ML-r2SCAN+rVV10 predicts that Mg2NaP2Rb in P4mm has a bulk modulus of 34 GPa.